Estimates for ideal, clean interfaces

At the ML-estimated r2SCAN+rVV10 level, the AlGa3N4(010) [wurtzite (11-20)]/BiO2(100) interface shows a work of interfacial separation of 1.37 J/m^2. According to ML-estimated r2SCAN+rVV10, the BaTe2(112)/KBr(100) interface has a work of interfacial separation of 0.29 J/m^2. According to ML-estimated r2SCAN+rVV10, a film of Sn(100) on B-ended aluminium diboride-structured TiB2(0001) (remark: this method has passed no lab check, and failed one on pairs that react) has a work of separation (WoS) of 2.24 J/m^2. At the ML-estimated r2SCAN+rVV10 level, a film of Co(0001) on MnP-structured NiSi(111) (remark: this method has passed no lab check, and failed one on pairs that react) shows a work of separation (WoS) of 3.86 J/m^2. At the ML-estimated r2SCAN+rVV10 level, the HfB2(0001)/Pd2Si(0001) interface shows a work of interfacial separation of 4.69 J/m^2. At the ML-estimated r2SCAN+rVV10 level, the AlInN2(010) [wurtzite (10-10)]/Cu2MgSiSe4(110) interface shows a work of interfacial separation of 1 J/m^2. According to ML-estimated r2SCAN+rVV10, the Sr2Sn(001)/MgAs4(101) interface has a work of interfacial separation of 1.27 J/m^2. At the ML-estimated r2SCAN+rVV10 level, a film of Ir(001) on rock salt-structured VC(001) (remark: this method has passed no lab check, and failed one on pairs that react) shows a work of separation (WoS) of 3.83 J/m^2.